Machine-learning estimates, not calculations

{"compound": "Fm-3m Rh2P(111) on Ccce AuSn4(010)", "method": "ML-predicted r2SCAN+rVV10", "work per unit area to separate the interface into two free surfaces [J/m²]": 1.86}
{"compound": "P-3m1 CaMg2Sb2(0001) on Immm Li2PdO2(001)", "method": "ML-predicted r2SCAN+rVV10", "work per unit area to separate the interface into two free surfaces [J/m²]": 0.82}
{"compound": "trigonal tantalum hemicarbide (0001)/tetragonal calcium molybdate (101)", "method": "ML-predicted r2SCAN+rVV10", "remark": "this method failed a lab check: work of separation", "work per unit area to separate the interface into two free surfaces [J/m²]": 1.36}
{"compound": "Pnma SrTa2O6(100) on Pnma CaSnO3(100)", "method": "ML-predicted r2SCAN+rVV10", "work per unit area to separate the interface into two free surfaces [J/m²]": 2.77}